{"formula": "β-Ga2O3/β-Ga0.5Al1.5O3 heterojunction, strained to β-In0.25Ga1.75O3 (001)", "xc": "an ML model of a dielectric-dependent hybrid with spin–orbit coupling", "remark": "this method failed a lab check", "hole barrier from the first layer into the second [eV]": 0.28}